Surrogate-model predictions

crystal & functional & remark & result \\
\hline
NbIr$_3$(111) [Pm$\bar{3}$m]/LiTl(110) [Pm$\bar{3}$m] interface & ML-estimated r2SCAN+rVV10 & - & work of interfacial separation 2.87 J/m^2 \\
Ag(001) on Sn-ended Ti2SnC(0001) (211 MAX structure) & ML-estimated r2SCAN+rVV10 & this method has passed no lab check, and failed one on pairs that react & work of separation (WoS) 1.85 J/m^2 \\
Fm-3m AcH2(111) on P4/mmm PdHg(110) & ML-estimated r2SCAN+rVV10 & - & work of interfacial separation 1.98 J/m^2 \\
SrNb$_4$O$_6$(001) [P4/mmm]/silver subfluoride (10$\bar{1}$0) [P$\bar{3}$m1] interface & ML-estimated r2SCAN+rVV10 & - & work of interfacial separation 2.28 J/m^2 \\
ScAlN$_2$(010) [Pmc2$_1$] [wurtzite (10-10)]/silica(001) [P4$_1$2$_1$2] interface & ML-estimated r2SCAN+rVV10 & - & work of interfacial separation 2.84 J/m^2 \\
TiW(111) [Fd$\bar{3}$m] [bcc (111)]/thallium bismuth sulfide (10$\bar{1}$1) [R$\bar{3}$m] interface & ML-estimated r2SCAN+rVV10 & this method failed a lab check: work of separation & work of interfacial separation 2.14 J/m^2 \\
vanadium(110) [Im$\bar{3}$m]/V$_3$Ge(110) [Pm$\bar{3}$n] interface & ML-estimated r2SCAN+rVV10 & - & work of interfacial separation 5.06 J/m^2 \\
HgIn(10$\bar{1}$4) [R$\bar{3}$m]/ErMg(100) [Pm$\bar{3}$m] interface & ML-estimated r2SCAN+rVV10 & - & work of interfacial separation 2.58 J/m^2 \\
Co$_2$MnSi(111) [Fm$\bar{3}$m]/CuAl(10$\bar{1}$) [C2/m] interface & ML-estimated r2SCAN+rVV10 & - & work of interfacial separation 4.05 J/m^2 \\
Fm-3m ZrC(100) on P63/mmc CrSb(10-10) & ML-estimated r2SCAN+rVV10 & - & work of interfacial separation 1.98 J/m^2 \\
Fm-3m Fe3Si(110) on Pnnm InS(010) & ML-estimated r2SCAN+rVV10 & this method failed a lab check: work of separation & work of interfacial separation 2.37 J/m^2 \\
rhodium silicide (110) [P2$_1$3]/lithium antimonide (110) [Fm$\bar{3}$m] interface & ML-estimated r2SCAN+rVV10 & this method failed a lab check: work of separation & work of interfacial separation 1.6 J/m^2 \\
V$_8$N(100) [P4$_2$/mnm]/zirconia(110) [Fm$\bar{3}$m] interface & ML-estimated r2SCAN+rVV10 & this method failed a lab check: work of separation & work of interfacial separation 2.6 J/m^2 \\
thulium(10$\bar{1}$1) [P6$_3$/mmc]/ZrRu(100) [Pm$\bar{3}$m] interface & ML-estimated r2SCAN+rVV10 & - & work of interfacial separation 4.17 J/m^2 \\
Ag$_3$Sn(001) [Pmmn]/Cu$_2$MgSiS$_4$(110) [Pmn2$_1$] interface & ML-estimated r2SCAN+rVV10 & this method failed a lab check: work of separation & work of interfacial separation 0.53 J/m^2 \\
praseodymium hexaboride (111) [Pm$\bar{3}$m]/boron subphosphide (0001) [R$\bar{3}$m] interface & ML-estimated r2SCAN+rVV10 & this method failed a lab check: work of separation & work of interfacial separation 3 J/m^2 \\
scandium monosulfide (100) [Fm$\bar{3}$m]/cesium lead bromide (010) [Pnma] interface & ML-estimated r2SCAN+rVV10 & this method failed a lab check: work of separation & work of interfacial separation 0.66 J/m^2 \\
tantalum digermanide (0001) [P6$_2$22]/zinc chromite (100) [Fd$\bar{3}$m] interface & ML-estimated r2SCAN+rVV10 & this method failed a lab check: work of separation & work of interfacial separation 2.23 J/m^2 \\
V$_3$B$_2$(201) [P4/mbm]/nickel monoaluminide (110) [Pm$\bar{3}$m] interface & ML-estimated r2SCAN+rVV10 & - & work of interfacial separation 4.52 J/m^2 \\
Sr$_2$Nb$_5$O$_9$(001) [P4/mmm]/copper(I) sulfide (101) [P4$_3$2$_1$2] interface & ML-estimated r2SCAN+rVV10 & this method failed a lab check: work of separation & work of interfacial separation 1.37 J/m^2 \\
Nb$_4$N$_5$(001) [I4/m]/LiPb(10$\bar{1}$1) [R$\bar{3}$m] interface & ML-estimated r2SCAN+rVV10 & - & work of interfacial separation 1.67 J/m^2 \\
barium chloride (100) [Pnma]/boron arsenide (100) [F$\bar{4}$3m] interface & ML-estimated r2SCAN+rVV10 & - & work of interfacial separation 0.7 J/m^2 \\
tantalum hemicarbide (0001) [P$\bar{3}$m1]/titanium aluminum carbide 312 (0001) [P6$_3$/mmc] interface & ML-estimated r2SCAN+rVV10 & - & work of interfacial separation 5.46 J/m^2 \\
aluminum(001) deposited on zirconium silicate (100) & ML-estimated r2SCAN+rVV10 & this method failed a lab check: a work of adhesion's change between two substrates & work of separation (WoS) 1.02 J/m^2 \\
P6/mmm NbB2(10-11) on Fm-3m LaTe(100) & ML-estimated r2SCAN+rVV10 & - & work of interfacial separation 1.52 J/m^2 \\
lanthanum monoselenide (100) [Fm$\bar{3}$m]/yttrium sesquicarbide (100) [I$\bar{4}$3d] interface & ML-estimated r2SCAN+rVV10 & - & work of interfacial separation 1.29 J/m^2 \\
sodium(100) [Im$\bar{3}$m]/lanthanum monoselenide (100) [Fm$\bar{3}$m] interface & ML-estimated r2SCAN+rVV10 & - & work of interfacial separation 0.47 J/m^2 \\
tungsten(110) deposited on Ga-terminated Ti$_2$GaC(0001) & ML-estimated r2SCAN+rVV10 & this method has passed no lab check, and failed one on pairs that react & work of separation (WoS) 4.51 J/m^2 \\
ScRh$_3$(100) [Pm$\bar{3}$m]/YPt$_2$(110) [Fd$\bar{3}$m] interface & ML-estimated r2SCAN+rVV10 & - & work of interfacial separation 3.51 J/m^2 \\
R32 Ni3S2(01-12) on R-3m RbHoO2(10-11) & ML-estimated r2SCAN+rVV10 & this method failed a lab check: work of separation & work of interfacial separation 1.22 J/m^2 \\
magnesium germanide (110) [Fm$\bar{3}$m]/cesium bromide (110) [Pm$\bar{3}$m] interface & ML-estimated r2SCAN+rVV10 & - & work of interfacial separation 0.54 J/m^2 \\
TmIn$_3$(100) [Pm$\bar{3}$m]/niobium carbide (100) [Fm$\bar{3}$m] interface & ML-estimated r2SCAN+rVV10 & - & work of interfacial separation 2.17 J/m^2 \\